# Learned estimates of DFT results for known or invented materials

According to ML-RPBE, the (1 1 1) surface of MoIr2 (P2_1/m) has a ΔE_OH* (RPBE) of -0.42 eV.
At the ML-r2SCAN meta-GGA level, the (0 1 0) surface of Sc6MnNi (Imm2) shows a ΔE_H2O* (r2SCAN) of -1.08 eV.
According to ML-RPBE, the (101) surface of CaHfO3 (I-42d) has a ΔE_CO* (RPBE) of -0.59 eV.
According to an ML model of the study of adsorption in HSE06+D4 (starting from r²SCAN's structures), the (1 1 0) surface of Sc2Zr3NbN6 (C2/m) has an OH adsorption energy (HSE06+D4) of -2.25 eV.
At the ML model of the study of adsorption in HSE06 (starting from r²SCAN's structures) level, the (0 0 1) surface of Ca8AgAl2 (Immm) shows an O adsorption energy (HSE06) of -2.77 eV.
At the ML model of the study of adsorption in HSE06 (starting from r²SCAN's structures) level, the (1 0 0) surface of Ni2SiP (Pnma) shows a ΔE_ads(OH) at the HSE06 level of -0.33 eV.
According to ML-r2SCAN meta-GGA, the (0001) surface of Ta18Al7GeTe7 (P6_3/mmc) has a ΔE_OOH* (r2SCAN) of 3.02 eV.
According to an ML model of the study of adsorption in HSE06+D4 (starting from r²SCAN's structures), the (21-30) surface of LaNi6K4 (P-6m2) has a C adsorption energy (HSE06+D4) of 2.47 eV.
According to an ML model of the study of adsorption in HSE06+D4 (starting from r²SCAN's structures), the (1 0 2) surface of CaRh4Si3 (P4/mmm) has an O adsorption energy (HSE06+D4) of -1.05 eV.
According to an ML model of the study of adsorption in HSE06+D4 (starting from r²SCAN's structures), the (10-17) surface of ScRh4Zn3 (R-3m) has a H adsorption energy (HSE06+D4) of -1.01 eV.
At the ML model of the study of adsorption in HSE06 (starting from r²SCAN+U's structures) level, the (1 1 0) surface of arsenic tritelluride (I2_13) shows a ΔE_ads(CO) at the HSE06 level of -0.15 eV.
According to ML-RPBE, the (11-1) surface of MgRhZnCdBi2 (Cc) has an energy of hydrogen adsorption with the revised Perdew–Burke–Ernzerhof (RPBE) functional of -0.12 eV.
At the ML-RPBE level, the (01-18) surface of Au (R-3c) shows an energy of hydrogen adsorption with the revised Perdew–Burke–Ernzerhof (RPBE) functional of 0.27 eV.
At the ML-RPBE level, the (0 0 1) surface of RhPt8 (I4/mmm) shows an energy of nitrogen adsorption with the revised Perdew–Burke–Ernzerhof (RPBE) functional of 0.52 eV.
At the ML-r2SCAN meta-GGA level, the (10-10) surface of Co2SnC (P63/mmc) shows a ΔE_CO* (r2SCAN) of -1.64 eV.
According to ML-r2SCAN meta-GGA, the (5 1 1) surface of NaNpO(PO4) (C2/c) has an Ead of H using r²SCAN of -0.55 eV.
At the ML-RPBE level, the (2 0 1) surface of UCuSb2 (P4/nmm) shows a ΔE_OH* (RPBE) of -1.39 eV.
According to ML-r2SCAN meta-GGA, the (1 1 -2) surface of NbSbO5 (C2/c) has a ΔE_CO* (r2SCAN) of -0.91 eV.
At the ML-RPBE level, the (0 1 1) surface of MoRh2Pd (Pmmn) shows an energy of oxygen adsorption with the revised Perdew–Burke–Ernzerhof (RPBE) functional of -0.40 eV.
At the ML-RPBE level, the (101) surface of La2Zn3GaSi4 (Ibam) shows an energy of nitrogen adsorption with the revised Perdew–Burke–Ernzerhof (RPBE) functional of -0.37 eV.
At the ML-RPBE level, the (1 0 0) surface of Mg8CuAu2 (C2/m) shows an energy of nitrogen adsorption with the revised Perdew–Burke–Ernzerhof (RPBE) functional of -0.08 eV.
At the ML-RPBE level, the (0 0 1) surface of SbN2Te2 (C2/m) shows an energy of hydrogen adsorption with the revised Perdew–Burke–Ernzerhof (RPBE) functional of 0.39 eV.
At the ML-RPBE level, the (1 1 0) surface of TaSb3 (Fm-3m) shows an energy of hydrogen adsorption with the revised Perdew–Burke–Ernzerhof (RPBE) functional of -0.16 eV.
According to an ML model of the study of adsorption in HSE06+D4 (starting from r²SCAN's structures), the (110) surface of NiAl (Pm-3m) has an O adsorption energy (HSE06+D4) of -0.53 eV.
At the ML-r2SCAN meta-GGA level, the (0 0 1) surface of K3V15Se19 (P2_1/m) shows an Ead of S using r²SCAN of -0.37 eV.
According to an ML model of the study of adsorption in HSE06+D4 (starting from r²SCAN's structures), the (1 0 0) surface of TiZr3C4 (Pm-3m) has a H adsorption energy (HSE06+D4) of -0.86 eV.
At the ML model of the study of adsorption in HSE06+D4 (starting from r²SCAN's structures) level, the (1 1 -2) surface of Sc8Ru2In (P2_1/m) shows a CO adsorption energy (HSE06+D4) of -3.19 eV.
According to an ML model of the study of adsorption in HSE06+D4 (starting from r²SCAN+rVV10's structures), the (0 1 0) surface of Bi3Cu2Ga3 (Cmcm) has an O adsorption energy (HSE06+D4) of 0.94 eV.
At the ML-RPBE level, the (0 0 1) surface of Cu2AgZn6 (C2/m) shows an energy of carbon adsorption with the revised Perdew–Burke–Ernzerhof (RPBE) functional of 4.08 eV.
According to ML-r2SCAN meta-GGA, the (0 2 3) surface of ScFe2BC (Cmcm) has a ΔE_CO* (r2SCAN) of -2.24 eV.
According to ML-RPBE, the (0 0 1) surface of LaAc4Rh4 (C2/m) has a ΔE_CH3* (RPBE) of 0.57 eV.
At the ML model of the study of adsorption in HSE06+D4 (starting from r²SCAN's structures) level, the (0 0 1) surface of RaHfO3 (Amm2) shows a H adsorption energy (HSE06+D4) of 0.76 eV.